A fitted model's guesses for materials that may not exist:

## Ba$_2$Pd$_3$In$_5$ (space group Ibam, #72)
ML-r2SCAN results
B$_0$: 60 GPa

## Ag2SbAsS4 (space group Imma), (103) surface, from the bulk band edges
ML-HSE06 results
E$_{vac}$ − E$_{VBM}$: 4.8 eV

## Ce$_2$HfSe$_5$ (space group Pnma, #62)
ML-r2SCAN results
low-frequency dielectric constant: 23

## single-layer phosphorene/NbSe$_2$
ML-r²SCAN+rVV10 with HSE06 band edges results
remark: this method failed a lab check
n-type Schottky barrier: 1.3 eV

## HoRu2SiC (space group Cmcm, #63)
ML-r2SCAN results
remark: 4f levels left out
predicted bandgap: 0.0 eV

## La3Si4Ge3Ir2Pt11 (space group P21/m)
ML-r2SCAN results
plasma energy: 2.8 eV

## C$_6$H$_5$N$_3$ (space group P2$_1$/c, #14)
ML-r2SCAN results
formation energy from the elements: 0.1 eV atom⁻¹

## LuGe (space group Cmcm, #63)
ML-r2SCAN results
resistivity ρ at 300 K: 23 μΩ-cm

## interface of InP with In$_x$Al$_{1-x}$As (x = 0.5625) grown on GaAs(001)
ML-HSE06 + SOC results
remark: this method failed a lab check
valence band offset ΔE$_v$ (positive if lower in the second layer): -0.3 eV

## aluminum titanium oxynitride glass (Al$_{0.86}$Ti$_{0.14}$O$_{0.628}$N$_{0.628}$)
ML-r²SCAN+rVV10 results
remark: a learned potential made the glass
ρ: 3.3 g/cm^3

## Ra$_4$Mn$_3$O$_{10}$ (space group Cmce, #64), Ra diffusion via vacancies, ion charge: 2, path: the easiest
ML-r²SCAN+U on a learned potential's paths results
migration energy ΔE$_m$: 1.9 eV

## Te$_{0.68}$Si$_{0.18}$Sb$_{0.14}$ glass
ML-r2SCAN results
remark: a learned potential made the glass
low-frequency dielectric constant: 20

## Pr9Sb5S5 (space group P4/n)
ML-r²SCAN+rVV10 results
formation energy from the elements: -1.9 eV atom⁻¹

## (001)-oriented BaPd$_2$S$_4$ surface (space group P2$_1$/m, #11), from the bulk band edges
ML-r2SCAN results
E$_{vac}$ − E$_{VBM}$: 3.3 eV

## CeCd(AsO$_4$)$_2$ (space group I-4m2, #119)
ML-HSE06 results
predicted bandgap: 3.4 eV

## ordered CdS$_{0.25}$Se$_{0.75}$ (space group R3m, #160), H$_\text{i}$, in the growth that favours it most
ML-r²SCAN+rVV10 with HSE06 band edges results
remark: further charges may be stable
formation energy with the Fermi level at midgap: 1.3 eV

## HfNi$_2$B$_2$ (space group P-3m1, #164)
ML-r2SCAN results
predicted bandgap: 0.0 eV

## (001)-oriented Tm$_3$Y$_{13}$O$_{24}$ surface (space group P1, #1)
ML-r2SCAN results
remark: 4f levels left out
E$_{vac}$ − E$_{VBM}$: 4.9 eV

## Os$_7$Sb$_3$ (space group P6$_3$mc, #186), Sb–Os exchange defect, charge: 0
ML-r2SCAN results
antisite pair formation energy (nearby sites): 2.2 eV

## Cu3Mg (space group P63/mmc), (10-10) surface
an ML model of the study of adsorption in HSE06 (starting from r²SCAN's structures) results
adsorption energy E$_{ads}$ of S at the HSE06 level: -1.6 eV

## (110)-oriented ZnBe$_4$S$_5$ surface (space group I-4, #82)
ML-r2SCAN results
surface energy σ: 0.7 J/m^2

## orthorhombic SrCaSn(100)/monoclinic SrAl$_4$O$_7$(100) heterostructure
ML-r²SCAN+rVV10 with HSE06 band edges results
valence band offset ΔE$_v$ (positive if lower in the substrate): 4.8 eV

## RbSe (space group P-6m2, #187)
ML-r²SCAN+rVV10 results
remark: without LO-TO splitting
highest-frequency Γ mode without LO–TO splitting: 227 cm⁻¹

## PbTi2GeS6 (space group R3)
ML-r2SCAN results
remark: without LO-TO splitting
highest-frequency Γ mode without LO–TO splitting: 361 cm⁻¹